| Compound | Symmetry | Method | Energy separation of the spin-split conduction bands [meV] |
|---|---|---|---|
| Ga2Co2Te2S9O3 | C2221 | ML-r²SCAN + SOC | 0.1 |
| layered perovskite strontium pyroniobate | Cmc21 | ML-r²SCAN + SOC | 0.0 |
| LiCa3TaO6 | R-3c | ML-r²SCAN + SOC | 0.0 |
| LiZnAg7Cl10 | C2/c | ML-r²SCAN + SOC | 0.0 |
| Ba2ScInTe2Se9 | Pc | ML-r²SCAN + SOC | 11.9 |
| Li10O3Br4 | I4/mmm | ML-r²SCAN + SOC | 0.0 |
| Ba4Hf7Nb6O33 | P-1 | ML-r²SCAN + SOC | 0.0 |
| RbAgMgSe2 | Cmme | ML-r²SCAN + SOC | 0.0 |